Formula	Symmetry	Case	Theory	Remark	Result
SrZnMg3 (110)	I4mm	-	ML-r²SCAN	-	workfunction 3.34 eV
diphosphorus trisulfide	P-1	Sn substitutional on P	ML-HSE06	further charges may be stable	E(0/-) - E_VBM 1.13 eV
Er5Si3 on top of Si(110), with Cl segregated at the interface	-	-	ML-r²SCAN with HSE06 band edges	this method failed a lab check; 4f levels left out	ΦBn 0.34 eV
Cr3Pd/amorphous ZrO2	-	-	ML-r²SCAN	a learned potential made the glass; this method failed a lab check	metal gate effective work function 4.18 eV